Surrogate-model predictions

ML-predicted HSE06 run on monoclinic HfO2, Zr in place of one Hf atom beside a Na atom occupying a Hf site (remark: shallow levels aren't counted) finished: +1/0 charge-state transition energy above the VBM = 0.63 eV
surrogate HSE06 run on α-quartz SiO2, 1NN complex of substitutional S on the O site with the Fe interstitial finished: binding energy for E_F pinned at mid-gap = 0.21 eV
ML-estimated HSE06 run on zinc-blende BN, C on B's site next to F on N's site finished: binding energy for E_F pinned at mid-gap = 0.09 eV
surrogate HSE06 run on Hf0.5Zr0.5O2 in hafnia's polar orthorhombic form, with Hf and Zr in alternate (001) planes, Si occupying one O site adjacent to interstitial F finished: binding energy (positive if they attract) (Si_O(-2) + F_i(-1) → Si_O–F_i(-3)) = 0.25 eV
ML-predicted HSE06 run on 4H-SiC (space group P63mc), nearest-neighbour configuration of Zn substituting for Si and the H_Si substitutional defect (remark: shallow levels aren't counted) finished: thermodynamic charge transition level (-2/-3) from the valence band = 1.68 eV
surrogate HSE06 run on diamond (C), complex of substitutional O on the C site and Sb at a site normally held by C at nearest-neighbour separation (remark: shallow levels aren't counted) finished: (+1/0) level measured from the valence band maximum = 2.31 eV
estimated HSE06 run on silicon, Pd on Si's site next to Se on Si's site (remark: shallow levels aren't counted) finished: transition level above valence band (+2/+1) = 0.26 eV
ML-HSE06 run on monoclinic ZrO2 (space group P21/c), Se on O's site next to Y on Zr's site finished: binding energy when E_F lies at the host's own trapped hole's level = 1.22 eV